These calculated values have been blurred a little, so none is exact

Compound & Symmetry & Case & Theory & Remark & Result \\
\hline
m-hafnium oxide & - & F(i)-Zr(Hf) & approximate HSE06 & Zr_Hf–F_i can rearrange into a lower defect; F_i can rearrange into a lower defect & E_bind for Zr(Hf)^{0} + F(i)^{1-} ⇌ (Zr(Hf)-F(i))^{1-} (positive means attraction) 0.24 eV \\
wurtzite gallium nitride & P63mc & F(N)-As(N) & approximate HSE06 & - & E_bind for E_F at midgap (positive means attraction) -0.31 eV \\
α-alumina & R-3c & V(O)-C(Al) & approximate HSE06 & a lower state of C_Al–v_O(+4) may be missing; C_Al–v_O(+4) may not be converged; C_Al–v_O(+3) may not be converged; C_Al–v_O can rearrange into a lower defect & transition level ε(4+/3+) measured down from the CBM 8.05 eV \\
wurtzite aluminum nitride & - & Ga(Al)-B(Al) & approximate HSE06 & - & E_bind for neutral pair from neutral constituents (positive means attraction) -0.54 eV \\